Estimates for ideal, clean interfaces

When rhombohedral RbLuSe2(10-14) covered by cubic BeSe(110) is calculated with ML-estimated r2SCAN+rVV10, the work per unit area to separate the interface into two free surfaces is 0.39 J/m^2.
We ran ML-estimated r2SCAN+rVV10 on monoclinic TaON(100) covered by orthorhombic Ag2O3(010) and found that its work per unit area to separate the interface into two free surfaces is 1.91 J/m^2.
We ran ML-estimated r2SCAN+rVV10 on tetragonal InGaSb2(100) [zincblende (110)] covered by tetragonal InGaP2(100) [zincblende (110)] and found that its work per unit area to separate the interface into two free surfaces is 0.69 J/m^2.
When cubic Ge(111) covered by hexagonal Tc(10-10) is calculated with ML-estimated r2SCAN+rVV10 (remark: this method failed a lab check: work of separation), the work per unit area to separate the interface into two free surfaces is 2.98 J/m^2.
We ran ML-estimated r2SCAN+rVV10 on antifluorite Ir2P(100) covered by cubic ZrMo2(110) and found that its work per unit area to separate the interface into two free surfaces is 6.13 J/m^2.
When cubic HfN(100) covered by cubic LuRh2(111) is calculated with ML-estimated r2SCAN+rVV10, the work per unit area to separate the interface into two free surfaces is 3.52 J/m^2.
We ran ML-estimated r2SCAN+rVV10 on Fm-3m Au(100) on P63/mmc AuSn(10-10) and found that its work per unit area to separate the interface into two free surfaces is 1.77 J/m^2.
When cubic AlP(100) covered by cubic ZrB12(100) is calculated with ML-estimated r2SCAN+rVV10 (remark: this method failed a lab check: work of separation), the work per unit area to separate the interface into two free surfaces is 2.15 J/m^2.
We ran ML-estimated r2SCAN+rVV10 on monoclinic YTaO4(010) covered by monoclinic In2Ge2O7(110) and found that its work per unit area to separate the interface into two free surfaces is 2.29 J/m^2.
When pyrochlore Bi2Ru2O7(111) covered by tetragonal PdHg(110) is calculated with ML-estimated r2SCAN+rVV10, the work per unit area to separate the interface into two free surfaces is 1.03 J/m^2.
We ran ML-estimated r2SCAN+rVV10 on Sb(0001) on a scheelite-type CaWO4(001) substrate (remark: this method failed a lab check: a work of adhesion's change between two substrates) and found that its reversible work per unit area to separate the interface into two free surfaces is 0.27 J/m^2.
When cubic ScN(100) covered by cubic AuZn(110) is calculated with ML-estimated r2SCAN+rVV10 (remark: this method failed a lab check: work of separation), the work per unit area to separate the interface into two free surfaces is 1.25 J/m^2.